Q: What does an ML model of a dielectric-dependent hybrid+SOC give for the interface of lanthanum yttrium oxide with barium titanate on a (001) PbSnO3 substrate (remark: this method failed a lab check)?
A: The hole barrier from the first layer into the second is -0.42 eV.

Task: estimate the ML-r²SCAN with HSE06 band edges result for a Pd substitutional on Cu in orthorhombic HgCu2GeS4 (space group Pmn2_1, orthorhombic) (remark: further charges may be stable).
Answer: transition level above valence band (+1/0) 0.57 eV

Q: What does ML-r²SCAN+rVV10 give for monoclinic NiSiTe3 (space group C2/m, monoclinic)?
A: The formation energy is -0.12 eV per atom.

Q: What does ML-r²SCAN+U give for SrMnSi2O7 (space group P3m1)?
A: The predicted band gap is 2.10 eV.

Task: estimate the ML-r²SCAN with HSE06's shift result for amorphous Si–Al–Ti–O (16.4 at.% Si, 14.3 at.% Al, 5 at.% Ti and 64.3 at.% O) (remark: a learned potential made the glass; this method failed a lab check).
Answer: predicted Tauc gap 4.46 eV

Task: estimate the ML-r²SCAN+U result for monoclinic La2CoInO6 (lanthanum cobalt indium oxide) (space group P2_1/c, monoclinic).
Answer: mean electron effective mass 1.90 electron masses

Q: What does ML-r²SCAN give for amorphous Si–Ti–Sc–O–N (19.4 at.% Si, 9.3 at.% Ti, 8.6 at.% Sc, 47 at.% O and 15.7 at.% N) (remark: a learned potential made the glass)?
A: The formation energy is -2.59 eV/atom.

Task: estimate the ML-r²SCAN+rVV10 result for orthorhombic Ba3CaSe4 (barium calcium selenide) (space group Cmmm, orthorhombic).
Answer: formation energy -2.33 eV per atom

Task: estimate the ML-r²SCAN result for a dilute solid solution of lanthanum in tetragonal In (space group I4/mmm, tetragonal).
Answer: heat of solution from its element -1.88 eV

Task: estimate the ML-r²SCAN result for a (1 0 2)-oriented surface of tetragonal Ru2AlTe (ruthenium aluminum telluride) (space group P4/mmm, tetragonal).
Answer: work function 4.50 eV

Task: estimate the ML-r²SCAN with HSE06 band edges result for V3Pt on aluminum phosphide (110) (remark: this method failed a lab check).
Answer: electron barrier 0.67 eV

Task: estimate the ML-r²SCAN+U result for the Sn–Fe exchange defect in triclinic TlFe2SnO6 (thallium iron tin oxide) (space group P1, triclinic) (charge: 0).
Answer: energy to exchange two nearby atoms -0.20 eV